Predictions of a model fitted to DFT for known or invented materials (not calculations):

[ML-r²SCAN] calcium palladium copper arsenide (CaPdCuAs2) (I-4m2, No. 119): bare plasma frequency ωpl = 4.4 eV
[ML-r²SCAN] Hf3Zr9Fe24Ni8Mo4 (Amm2): bare plasma frequency ωpl = 1.8 eV
[ML-r²SCAN] intermetallic NiPd2Ru2Pt3 (P4mm, No. 99): bare plasma frequency ωpl = 5.5 eV
[ML-r²SCAN] intermetallic Y3RhIr2Zn3 (P-62m, No. 189): bare plasma frequency ωpl = 3.6 eV
[ML-r²SCAN] MnPt3 (Cmmm): bare plasma frequency ωpl = 5.8 eV
[ML-r²SCAN] intermetallic BaYRh4 (F-43m, No. 216): bare plasma frequency ωpl = 4.3 eV
[ML-r²SCAN] CaLaZn6Co6Ni7 (P-6): bare plasma frequency ωpl = 3.1 eV
[ML-r²SCAN, from the Fermi surface] cerium nickel silicide (CeNiSi) (Pnma, No. 62): mean intraband plasma frequency = 1.7 eV
[ML-r²SCAN] Ca4SbSi (P4/mmm, No. 123): bare plasma frequency ωpl = 2.5 eV
[ML-r²SCAN] U2AuCu3 (Cm): bare plasma frequency ωpl = 2.1 eV
[ML-r²SCAN] yttrium gold silicide (Y2Au3Si3) (Pmmn, No. 59): bare plasma frequency ωpl = 3.4 eV
[ML-r²SCAN] ScZr2As2 (P4/mbm): bare plasma frequency ωpl = 2.4 eV
[ML-r²SCAN] intermetallic MgHfIrNi (Amm2, No. 38): bare plasma frequency ωpl = 4.3 eV
[ML-r²SCAN] intermetallic ZrRh4ZnAl2 (P4/mmm, No. 123): bare plasma frequency ωpl = 3.2 eV
[ML-r²SCAN+U] V3Se5 (C2/c): bare plasma frequency ωpl = 0.8 eV
[ML-r²SCAN] AgCu5Ga12Mn4P3 (Cm, No. 8): bare plasma frequency ωpl = 2.7 eV
[ML-r²SCAN] intermetallic ZrNi6Ga6 (Immm, No. 71): bare plasma frequency ωpl = 3.4 eV
[ML-r²SCAN] Y5Pd4Ir (P4/mmm): bare plasma frequency ωpl = 5.4 eV
[ML-r²SCAN] strontium iridium germanide (SrIrGe) (Cmce, No. 64): bare plasma frequency ωpl = 2.7 eV
[ML-r²SCAN, from the Fermi surface] Pd6Zn2Al (C2/m): mean intraband plasma frequency = 5.4 eV
[ML-r²SCAN+rVV10, from the Fermi surface] Hf2Pt3 (I4/mmm): mean intraband plasma frequency = 4.7 eV
[ML-r²SCAN] BeC2Mn4Si (P-6m2, No. 187): bare plasma frequency ωpl = 2.5 eV
[ML-r²SCAN] intermetallic Ba2Pd6Zn3 (P-62m, No. 189): bare plasma frequency ωpl = 3.4 eV
[ML-r²SCAN] intermetallic Ta6RhPd (Pbcn, No. 60): bare plasma frequency ωpl = 3.4 eV